The following values are all machine-learning estimates of the named functional's results, rather than calculations or measurements. Some random noise has been added.

For reference, the surrogate HSE06 defect-pair binding energy for C occupying one O site and Ga substituting for Y in adjacent positions in the bixbyite Y2O3 lattice (remark: all defects neutral) is 1.3 eV.
The surrogate HSE06 result for the pair stabilization energy (energy saved by combining two neutral defects into a neutral complex) of Pt substituting for Si next to the V_Zr defect in ZrSiO4 (I41/amd) is 3.46 eV.
Density functional theory with surrogate HSE06 puts the pair binding energy (neutral charge states, negative if unbound) for one As atom in place of a host Hf atom adjacent to a single Zr vacancy in HfZrO4 (Pc) at 3.7 eV.
The surrogate HSE06 number for the binding energy (cost of moving the two defects far apart, all species neutral) of Ga at a site normally held by W and substitutional O on the Se site side by side in monolayer WSe2 is about 0.3 eV.
In the surrogate HSE06 description of H substituting for S and Te on the S sublattice side by side in MoS2 (P63/mmc), the binding energy (cost of moving the two defects far apart, all species neutral) is about 0.55 eV.
According to surrogate HSE06, the pair binding strength (energy by which the neutral pair lies below its separate neutral constituents) for a complex of a single N interstitial and substitutional Y on the Zn site at nearest-neighbour separation in zinc-blende ZnS equals 3.7 eV.
The complex binding energy (sum of the two neutral formation energies minus that of the neutral pair) for substitutional Bi on the As site adjacent to substitutional P on the As site in zinc-blende AlAs, according to surrogate HSE06, is 0.2 eV.
The binding energy (neutral pair relative to its separate neutral parts, positive if bound) for a pair of adjacent defects in hexagonal La2O3 comprising interstitial Cl and interstitial Na, according to surrogate HSE06, is 3.6 eV.
